# Properties predicted by machine learning for materials that may not exist

ML-r²SCAN predicts that tetragonal Ni₂NbSb [I422] has a lowest plasma frequency of 1.91 eV.